At the ML-r²SCAN level, Al₇Ag₅ (space group Amm2) shows a states at the Fermi level of 0.299 per eV per atom.
At the ML-r²SCAN level, ZnMnYCa (space group Amm2) shows a states at the Fermi level of 0.702 per eV per atom.